Estimated by a model fitted to DFT

crystal	functional	remark	work per unit area to separate the interface into two free surfaces [J/m²]
film of cubic AcH2 (110) on trigonal Ag2F (01-11)	surrogate r2SCAN+rVV10	-	2.94
Fm-3m ZrN(100) on Pm-3m ZrRu(110)	surrogate r2SCAN+rVV10	-	2.63
film of cubic YNi2 (100) on cubic Gd2Ti2O7 (100)	surrogate r2SCAN+rVV10	this method failed a lab check: work of separation	2.73
film of rhombohedral Sb (0001) on cubic Rh (100)	surrogate r2SCAN+rVV10	-	2.73
I-42d ZnCN2(110) on R-3m CsICl2(11-20)	surrogate r2SCAN+rVV10	-	0.25
film of cubic CoSi (110) on cubic ZnSe2 (110)	surrogate r2SCAN+rVV10	this method failed a lab check: work of separation	1.28
film of cubic Pd3Sn (110) on cubic Li3NbO4 (110)	surrogate r2SCAN+rVV10	this method failed a lab check: work of separation	0.99
film of orthorhombic Sb2S3 (100) on cubic CsCl (100)	surrogate r2SCAN+rVV10	-	0.22
film of tetragonal Zr2Ni (110) on orthorhombic ZnO2H2 (001)	surrogate r2SCAN+rVV10	this method failed a lab check: work of separation	2.7
film of orthorhombic TaB (010) on rhombohedral AlF3 (01-12)	surrogate r2SCAN+rVV10	this method failed a lab check: work of separation	1.17
Pm-3n Mo3Ga(110) on F-43m CuI(110)	surrogate r2SCAN+rVV10	this method failed a lab check: work of separation	1.96
film of orthorhombic TiSi (210) on cubic ErSb (100)	surrogate r2SCAN+rVV10	-	1.39